The (010) surface of CsK3As4F28 (Pnma) was studied in ML-r²SCAN, where its surface energy γ equals 0.08 J/m2.

Within ML-r2SCAN+rVV10, glassy 57.1SiO$_{2}$–22.9Nb$_{2}$O$_{5}$–20Y$_{2}$O$_{3}$ (mol%) (remark: a learned potential made the glass) is found to have a mass density of 3.95 g cm⁻³.

RbBi(SO$_{4}$)$_{2}$ (R$\bar{3}$) was studied in ML-r²SCAN, where its m$_{e}$* equals 1.35 mₑ.

Within ML-r²SCAN, the (100) surface of BaNiSi (P213) is found to have a surface energy γ of 0.99 J/m2.

A (0001)-oriented surface of rubidium niobate (RbNbO$_{3}$) (R$\bar{3}$) was studied in ML-r²SCAN, where its E$_{vac}$ − E$_{VBM}$ equals 3.75 eV.

rubidium difluorophosphate (RbPO$_{2}$F$_{2}$) (Pnma) was studied in ML-r²SCAN (remark: without LO-TO splitting), where its highest optical phonon frequency at Γ equals 1282 1/cm.

Mg on Al's site in Y3AlO6 (Cmc21) was studied in ML-DD-RSH-CAM (remark: further charges may be stable), where its (0/1−) acceptor level above the valence band equals 1.95 eV.

Ba$_{2}$MgHgTe$_{4}$F$_{12}$ (P2$_{1}$/c) was studied in ML-HSE, where its estimated band gap equals 2.20 eV.

La$_{3}$CuO$_{5}$ (Pnma) was studied in ML-r²SCAN (remark: without LO-TO splitting), where its highest optical phonon frequency at Γ equals 624 1/cm.

Si$_{0.0625}$Ge$_{0.90625}$Sn$_{0.03125}$/Ge$_{0.8125}$Si$_{0.1875}$ (substrate: Si$_{0.4375}$Ge$_{0.5625}$(001)) was studied in ML-HSE06 + SOC (remark: this method failed a lab check), where its valence band offset of Si$_{0.0625}$Ge$_{0.90625}$Sn$_{0.03125}$ with respect to Si$_{0.1875}$Ge$_{0.8125}$ equals 0.21 eV.

Within ML-r2SCAN+rVV10, I4/mcm Zr2Ni(110) on P-3m1 La2O3(0001), fit 2 (remark: this method failed a lab check) is found to have a work of interfacial separation of 1.90 J/m2.

Within ML-r2SCAN with HSE06's shift, glassy Ge$_{40}$Sb$_{29}$Te$_{31}$ (remark: a learned potential made the glass; this method failed a lab check) is found to have an estimated optical band gap (Tauc) of 0.28 eV.

As$_{2}$TeO$_{4}$ (P4/ncc) was studied in ML-HSE, where its optical permittivity ε$_{opt}$ equals 4.36.

amorphous Hf55La30Si15 oxide was studied in ML-r2SCAN with HSE06's shift (remark: a learned potential made the glass; this method failed a lab check), where its estimated optical band gap (Tauc) equals 5.66 eV.

Within ML-r2SCAN with HSE06's shift, glassy Si$_{21}$Sb$_{15}$In$_{34}$S$_{30}$ (remark: a learned potential made the glass; this method failed a lab check) is found to have an estimated optical band gap (Tauc) of 0.52 eV.

ZnIn$_{2}$Se$_{4}$(100) grown on SrRuO$_{3}$(100) was studied in ML-r2SCAN+rVV10 (remark: this method failed a lab check), where its work of interfacial separation equals 0.83 J/m2.

Within ML-r²SCAN, a film of CuTl on Al$_{2}$O$_{3}$ (remark: a learned potential made the glass) is found to have a work of separation with slabs frozen at the interface geometry of 0.28 J/m2.

ZnSiAsP (Cc) was studied in ML-r²SCAN, where its r2SCAN-calculated ε$_{inf}$ equals 10.1.

Within ML-r2SCAN+rVV10, glassy 65.3Al$_{2}$O$_{3}$–28.1HfO$_{2}$–6.6SrO (mol%) (remark: a learned potential made the glass) is found to have a mass density of 4.58 g cm⁻³.

Within ML-r²SCAN, La$_{2}$WO$_{6}$ (P$\bar{3}$) is found to have an effective hole mass of 3.8 mₑ.

germanium(II) telluride (GeTe) (Pnma) (at a temperature of 300 K) was studied in ML-r2SCAN+rVV10, where its phonon thermal conductivity of the isotopically pure crystal equals 3.4 W/mK.

glassy Ge$_{38}$Sb$_{12}$Se$_{50}$ was studied in ML-r2SCAN+D3 (remark: a learned potential made the glass), where its estimated E$_{gap}$ (excl. tail states) equals 1.38 eV.

glassy 80.8SiO$_{2}$–18.2GeO$_{2}$–1P$_{2}$O$_{5}$ (mol%) was studied in ML-r2SCAN with HSE06's shift (remark: a learned potential made the glass; this method failed a lab check), where its estimated optical band gap (Tauc) equals 6.23 eV.

Within ML-r²SCAN, a (112)-oriented surface of MgPd$_{3}$B (I4/mcm) is found to have a work function φ of 4.49 eV.

Within ML-r2SCAN+rVV10, RbReO2F4 (P-421m) is found to have a m$_{e}$* of 31 mₑ.

Within ML-r²SCAN, Ba$_{5}$In$_{2}$Zr$_{2}$O$_{11}$F$_{2}$ (P2$_{1}$2$_{1}$2$_{1}$) is found to have an estimated band gap of 3.88 eV.

Cs$_{2}$Sb$_{2}$O(PO$_{4}$)$_{2}$ (P$\bar{1}$) was studied in ML-r²SCAN, where its m$_{e}$* equals 1.60 mₑ.

chromium in hexagonal close-packed cobalt at 900 K was studied in ML-r²SCAN, where its free energy of solute segregation to grain boundaries equals -0.17 eV.

Within ML-r2SCAN with HSE06's shift, glassy As$_{63}$Sb$_{11}$Se$_{26}$ (remark: a learned potential made the glass; this method failed a lab check) is found to have an estimated optical band gap (Tauc) of 0.90 eV.

Within ML-HSE06 + SOC, InP$_{0.0625}$As$_{0.9375}$/Zn$_{0.5}$Hg$_{0.5}$Se (substrate: InP(001)) (remark: this method failed a lab check) is found to have a conduction band offset of Hg$_{0.5}$Zn$_{0.5}$Se with respect to InAs$_{0.9375}$P$_{0.0625}$ of -0.12 eV.

amorphous Mg46W54 was studied in ML-r²SCAN (remark: a learned potential made the glass; the modulus is about 15% above a fully relaxed glass's), where its E-modulus equals 98 GPa.

Within ML-r²SCAN, Ba$_{2}$ZnGa$_{3}$Al$_{4}$ (P$\bar{4}$m2) is found to have a plasma frequency ω$_{p}$ of 3.74 eV.